Estimates for ideal, clean interfaces

ML-r2SCAN+rVV10 gives the L12 TmIn₃ (100)/orthorhombic VB (010) interface a work of separation of 3.24 J/m².

ML-r2SCAN+rVV10 predicts that the rhombohedral ZnTiO₃ (10-14)/SiO₂ (001) [P4₁2₁2] interface has a work of separation of 2.04 J/m².

ML-r2SCAN+rVV10 predicts that the rhombohedral RbTmO₂ (10-14)/tetragonal BaTiO₃ (210) interface has a work of separation of 1.45 J/m².

ML-r2SCAN+rVV10 predicts that P63/mmc Sm(0001) on P63/mmc K3Sb(10-10) (remark: this method failed a lab check: work of separation) has a work of separation of 0.49 J/m².

ML-r2SCAN+rVV10 gives the cubic Ir (111)/tetragonal SnO₂ (110) interface (remark: this method failed a lab check: work of separation) a work of separation of 1.74 J/m².

ML-r2SCAN+rVV10 predicts that the β-Co (111)/orthorhombic Zr₃AlN (010) interface has a work of separation of 4.24 J/m².

ML-r2SCAN+rVV10 predicts that the tetragonal NbRu (110)/orthorhombic BaPdS₂ (010) interface (remark: this method failed a lab check: work of separation) has a work of separation of 2.34 J/m².

ML-r2SCAN+rVV10 gives Au(001) on Ta3N5(110) (pseudobrookite structure) (remark: this method failed its lab check) a work of separation of 1.11 J/m².